| crystal | symmetry | functional | elastic shear modulus [GPa] |
|---|---|---|---|
| ordered Hf2.5Zr0.5C2 | C2/m | ML-DFT-r2SCAN | 103 |
| HfMnRu2 | P4/mmm | ML-DFT-r2SCAN | 105 |
| V6MgBe | Amm2 | ML-DFT-r2SCAN | 50 |
| Au4InSn5 | Immm | ML-DFT-r2SCAN | 14.9 |